Machine-learning estimates for materials that may not exist (not first-principles results).

When In (101)/SrMoO<sub>4</sub> (001) is calculated with ML-r²SCAN+rVV10 with HSE06 band edges, the electron barrier is 0.75 eV. We ran ML-r2SCAN on the (110) tetragonal Sr-Sn compound SrSn<sub>2</sub> surface (No. 141) and found that its work function is 3.56 eV. We ran ML-r2SCAN on Y2SiO5 (P21/c) (at 300 K) and found that its isotopically pure lattice thermal conductivity is 2.99 W/(m K). We ran ML-r²SCAN+rVV10 on Rb2CeBr4F2 (C2/m) (remark: without LO-TO splitting) and found that its highest zone-center phonon frequency is 444 cm⁻¹. When the a-SiO<sub>2</sub>/MoRh interface is calculated with ML-r2SCAN (remark: a learned potential made the glass), the unrelaxed work of separation is 1.09 J/m². When the Sr<sub>0.5</sub>Ba<sub>0.5</sub>ZrO<sub>3</sub>–Ca<sub>0.5</sub>Ba<sub>0.5</sub>HfO<sub>3</sub> heterointerface on GdScO<sub>3</sub>(001) is calculated with an ML model of a dielectric-dependent hybrid + SOC (remark: this method failed a lab check), the hole barrier from the first layer into the second is 0.04 eV. When Ge<sub>0.46</sub>Si<sub>0.19</sub>Se<sub>0.35</sub> glass is calculated with an ML model of a learned potential, the density is 4.25 g/cm³. We ran ML-r²SCAN+rVV10 on PdSe<sub>2</sub> monolayer supported on CuZn (110) and found that its unrelaxed work of separation is 1.86 J/m². We ran ML-r²SCAN+rVV10 with HSE06 band edges on CuAu (101)/NaTaO<sub>3</sub> (001) and found that its electron barrier is 0.45 eV. When the Al<sub>0.0625</sub>Ga<sub>0.9375</sub>As<sub>0.8125</sub>P<sub>0.1875</sub>–AlSb<sub>0.375</sub>P<sub>0.625</sub> heterointerface on GaP<sub>0.25</sub>Sb<sub>0.75</sub>(001) is calculated with ML-HSE06 + SOC (remark: this method failed a lab check), the electron barrier from the first layer into the second is 0.22 eV. When Zn3SnGe2P6 (Fddd) is calculated with ML-r2SCAN, the mean electron effective mass is 0.30 electron masses. When the diamond (110)–TaPt<sub>3</sub> interface is calculated with ML-r²SCAN with HSE06 band edges (remark: this method failed a lab check), the electron barrier is 4.26 eV. We ran ML-HSE06 + SOC on the Ge<sub>0.75</sub>Si<sub>0.25</sub>–Ge<sub>0.5</sub>Si<sub>0.5</sub> heterointerface on Si<sub>0.9375</sub>Sn<sub>0.0625</sub>(001) (remark: this method failed a lab check) and found that its electron barrier from the first layer into the second is -0.10 eV. When trigonal cobalt niobium selenide (Co<sub>24</sub>NbSe<sub>50</sub>) (No. 164) is calculated with ML-r²SCAN+rVV10, the predicted band gap is 0.00 eV. We ran ML-r2SCAN on orthorhombic Ge2 Na2 S5 (No. 63) and found that its mean electron effective mass is 1.04 electron masses. We ran ML-HSE06 on the (010) triclinic Ca1 F18 Sr2 Te3 surface (No. 2) (from the bulk band edges) and found that its ionization potential is 8.83 eV. When a neutral vacancy on the Pt sublattice in tetragonal Fe-Pt-Au compound Fe<sub>4</sub>Pt<sub>5</sub>Au (No. 123) (Pt-rich) is calculated with ML-r2SCAN, the formation energy is 1.66 eV. When GeS monolayer supported on NiSi<sub>2</sub> (111) is calculated with ML-r²SCAN+rVV10, the unrelaxed work of separation is 1.08 J/m². When Fe<sub>0.81</sub>Si<sub>0.03</sub>P<sub>0.16</sub> glass is calculated with ML-r2SCAN (remark: a learned potential made the glass), the density is 7.14 g/cm³. When the (211) surface of LiZnPSe4 (I-4) (from the bulk band edges) is calculated with ML-HSE06, the ionization potential is 6.53 eV. We ran ML-r²SCAN+rVV10 on orthorhombic Dy1 N1 O6 Si1 (No. 39) and found that its formation energy is -2.25 eV per atom. We ran ML-r2SCAN on trigonal zirconium nickel sulfide (Zr<sub>2</sub>Ni<sub>3</sub>S) (No. 164) and found that its predicted band gap is 0.00 eV. When gadolinium scandium aluminum garnet (Gd<sub>3</sub>Sc<sub>2</sub>Al<sub>3</sub>O<sub>12</sub>) is calculated with ML-HSE06, the electronic permittivity is 3.57. We ran ML-r²SCAN+rVV10 on tetragonal In12 O3 S21 Y4 (No. 79) and found that its mean electron effective mass is 0.273 electron masses.